Predictions of a model fitted to DFT.

[ML-r2SCAN] Ca6GeSe5 (C2/m): bulk modulus = 49.5 GPa
[ML-HSE06] Sr3V2O2S6 (C2/m): estimated band-gap energy = 1.94 eV
[ML-r2SCAN] Al0.53Sr0.32Sc0.15O1.34 glass (remark: a learned potential made the glass): estimated bandgap with tail states = 3.94 eV
[ML-r2SCAN+rVV10 with HSE06 band edges] antifluorite K2Te(111) contacted by body-centered cubic Nb(110) (remark: this method failed a lab check): n-type Schottky barrier height = 0.08 eV
[an ML model of the study of a defect (r2SCAN+rVV10, against HSE06's band edges)] As4 In2 Mg1 Sn1 (I-42m), Cl interstitial (remark: further charges may be stable): energy of formation of the defect with the Fermi energy at the gap centre, in the growth limit that favours it = 2.75 eV
[ML-r2SCAN+rVV10] FrRbLiP (P-3m1): effective mass of a hole (m*_h) = 2.79 m0
[ML-r2SCAN+rVV10] Tl(0001)/rock salt-type TaC(001) interface (remark: this method failed a lab check): work of separation (WoS) = 1.03 J m-2
[ML-r2SCAN with HSE06 band edges] Ca1 Ge1 O3 (Pnma), Sb-for-Ge substitution (remark: further charges may be stable): (0/1+) charge transition level above the VBM = 3.90 eV